Estimates, from a fitted model

Columns: ML-estimated highest Raman-active frequency [THz]; ML-estimated modulus of compression [GPa]
Rb2RePO6 | 33.1 47
CeC | 19.6 90
Zn4SiGe2O10 | 29.8 110
Dy0.94Pr0.06FeO3 | 19.5 190
LaCuTe2 | 4.97 53
F15Pt2RbZn3 | 19.2 44
Ga5C3N | 26.7 140
Sr2MgF6 | 14.7 72